formula, theory, remark, electron barrier [eV]
Rh3Te2 on Ga2AsP(001), ML-r²SCAN with HSE06 band edges, this method failed a lab check, 1.26
aluminum nitride (10-10) covered by Er5Si3, ML-r²SCAN with HSE06 band edges, this method failed a lab check; 4f levels left out, 2.32
germanium(001) covered by Ni3Ge, ML-r²SCAN with HSE06 band edges, this method failed a lab check, 0.62
gallium nitride (10-10) covered by VIr, ML-r²SCAN with HSE06 band edges, this method failed a lab check, 0.81
AuCu on SiGe(001), ML-r²SCAN with HSE06 band edges, this method failed a lab check, 0.76
Be5Au on c-BN(110), ML-r²SCAN with HSE06 band edges, this method failed a lab check, 2.74
F-terminated diamond(111) covered by vanadium nitride, ML-r²SCAN with HSE06 band edges, this method failed a lab check, 1.25
AlGaN2(000-1) covered by TiAl2, ML-r²SCAN with HSE06 band edges, this method failed a lab check, 1.28
H-terminated diamond(001) covered by yttrium monotelluride, ML-r²SCAN with HSE06 band edges, this method failed a lab check, 4.46
6H-SiC(0001) covered by gold diantimonide, ML-r²SCAN with HSE06 band edges, this method failed a lab check, 1.07
InGaP2(001) covered by La3Sn7, ML-r²SCAN with HSE06 band edges, this method failed a lab check, 0.63
InGaP2(001) covered by VPd2, ML-r²SCAN with HSE06 band edges, this method failed a lab check, 0.85